Values estimated by a neural network for real and hypothetical materials (not calculations):

CsI4 (space group P21/c) | ML-r2SCAN+rVV10 | effective mass of electrons along the crystallographic c axis 1.9 m_e
Ba3BeAg8S9 (space group Cmcm, no. 63) | ML-DFT (r2SCAN) | effective mass of electrons along the crystallographic c axis 0.5 m_e
UMo6S8 (space group R-3) | ML-r2SCAN+rVV10 | effective mass of electrons along the crystallographic c axis 2.1 m_e
Ba2GeS2F2 (space group P-4m2, no. 115) | ML-r2SCAN+rVV10 | effective mass of electrons along the crystallographic c axis 4 m_e
Zn10Sn3Ge2Te8S12 (space group Cmce, no. 64) | ML-r2SCAN+rVV10 | effective mass of electrons along the crystallographic c axis 0.3 m_e
InAsS3 (space group Cmc21, no. 36) | ML-r2SCAN+rVV10 | effective mass of electrons along the crystallographic c axis 0.6 m_e
CaMgBe3Sn2As6 (space group P-1, no. 2) | ML-r2SCAN+rVV10 | effective mass of electrons along the crystallographic c axis 0.6 m_e
ZnCaGe2N4 (space group I-4, no. 82) | ML-DFT (r2SCAN) | effective mass of electrons along the crystallographic c axis 0.26 m_e
Ba3(BO3)2 (space group R-3c, no. 167) | ML-DFT (r2SCAN) | effective mass of electrons along the crystallographic c axis 0.5 m_e
ZrP2O7 (space group Pnnm, no. 58) | ML-DFT (r2SCAN) | effective mass of electrons along the crystallographic c axis 1.1 m_e
smirnite (Bi2O2(TeO3)) | ML-r2SCAN+rVV10 | effective mass of electrons along the crystallographic c axis 0.7 m_e
BiMg2O2(VO4) (space group Pnma, no. 62) | ML-DFT (r2SCAN) | effective mass of electrons along the crystallographic c axis 4 m_e
SrNiOS (space group P4/nmm, no. 129) | ML-DFT (r2SCAN) | effective mass of electrons along the crystallographic c axis 4 m_e
PtNbO4 (space group P-1) | ML-DFT (r2SCAN) | effective mass of electrons along the crystallographic c axis 1.5 m_e
KCu2TaS4 (space group Ama2, no. 40) | ML-DFT (r2SCAN) | effective mass of electrons along the crystallographic c axis 2.3 m_e
SrLaIO6 (space group P-31c) | ML-DFT (r2SCAN) | effective mass of electrons along the crystallographic c axis 1.4 m_e
CaFe2O4-type SrY2O4 | ML-r2SCAN+rVV10 | effective mass of electrons along the crystallographic c axis 0.9 m_e
Ag2GaAlS4 (space group Pmmn, no. 59) | ML-r2SCAN+rVV10 | effective mass of electrons along the crystallographic c axis 0.25 m_e
EuZn2SnS4 (space group I222, no. 23) | ML-DFT (r2SCAN) | effective mass of electrons along the crystallographic c axis 0.8 m_e
Cs6PbCl8 (space group R-3) | ML-r2SCAN+rVV10 | effective mass of electrons along the crystallographic c axis 2.8 m_e
In8Ir8Se21S3 (space group P-1, no. 2) | ML-r2SCAN+rVV10 | effective mass of electrons along the crystallographic c axis 0.4 m_e
Na2CdCl4 (space group Pbam, no. 55) | ML-DFT (r2SCAN) | effective mass of electrons along the crystallographic c axis 0.4 m_e
ZnCdGeO4 (space group P4122) | ML-r2SCAN+U | effective mass of electrons along the crystallographic c axis 0.25 m_e
MgNi3O6 (space group R3, no. 146) | ML-r2SCAN+U | effective mass of electrons along the crystallographic c axis 2.8 m_e
CsSr2PuO5 (space group Immm, no. 71) | ML-DFT (r2SCAN) | effective mass of electrons along the crystallographic c axis 20 m_e
La2Ni2O5 (space group Pnma) | ML-r2SCAN+U | effective mass of electrons along the crystallographic c axis 1.9 m_e
Na2InIrS4 (space group P2/m) | ML-DFT (r2SCAN) | effective mass of electrons along the crystallographic c axis 0.6 m_e
Rb2LiMg2H7 (space group I4/mmm) | ML-DFT (r2SCAN) | effective mass of electrons along the crystallographic c axis 1.4 m_e
NaH2F3 (space group Pnma, no. 62) | ML-DFT (r2SCAN) | effective mass of electrons along the crystallographic c axis 0.6 m_e
Mn3Sb2O4Cl4 (space group Cmce, no. 64) | ML-r2SCAN+U+rVV10 | effective mass of electrons along the crystallographic c axis 3 m_e
C13H8SnN7S (space group P21/m, no. 11) | ML-r2SCAN+rVV10 | effective mass of electrons along the crystallographic c axis 6 m_e
BaCuScSe3 (space group P2/c, no. 13) | ML-DFT (r2SCAN) | effective mass of electrons along the crystallographic c axis 1.1 m_e